# Approximate values from a learned model for real and hypothetical materials (not simulated directly)

With ML-r2SCAN, we obtain for Nb₆Sb₂N (P4/mmm, tetragonal) an E_form of -0.4 eV per atom.
Calculations on intermetallic ScAu₇ (Pmmm, orthorhombic) with ML-r2SCAN yield an E_form of -0.3 eV per atom.